| crystal | method | remark | reversible work per unit area to separate the interface into two free surfaces [J/m2] |
|---|---|---|---|
| Ni(111) bonded to CuAl2-structured Ta$_2$B(101) | ML-r2SCAN+rVV10 | this method failed a lab check | 4.84 |
| Be(0001) on TiSi-ended Ti5Si3(10−11) (Mn5Si3 structure) | ML-r2SCAN+rVV10 | this method failed a lab check | 3.01 |
| Ag(111) bonded to tugarinovite-structured WO$_2$(100) | ML-r2SCAN+rVV10 | this method failed a lab check | 1.15 |
| Al(111) bonded to ZrO$_2$(−111) (baddeleyite type) | ML-r2SCAN+rVV10 | this method failed a lab check | 1.10 |
| Sb(0001) on CaWO4(112) (scheelite structure) | ML-r2SCAN+rVV10 | this method failed a lab check | 0.31 |
| Ir(111) bonded to Al-terminated 211 MAX-structured Ta$_2$AlC(0001) | ML-r2SCAN+rVV10 | this method failed a lab check | 5.11 |
| Ta(110) on BeAl2O4(100) (olivine structure) | ML-r2SCAN+rVV10 | this method failed a lab check | 2.05 |
| K(110) on LaPO4(010) (monazite structure) | ML-r2SCAN+rVV10 | this method failed a lab check | 0.37 |
| NiAl(110) bonded to ilmenite-structured ZnTiO$_3$(10−14) | ML-r2SCAN+rVV10 | this method failed a lab check | 1.22 |
| Sr(111) bonded to fluorite-structured BaF$_2$(111) | ML-r2SCAN+rVV10 | this method failed a lab check | 0.44 |
| Fe(110) on B-ended ZrB2(0001) (aluminium diboride structure) | ML-r2SCAN+rVV10 | this method failed a lab check | 5.67 |
| Ru(0001) bonded to B-terminated aluminium diboride-structured YB$_2$(0001) | ML-r2SCAN+rVV10 | this method failed a lab check | 5.87 |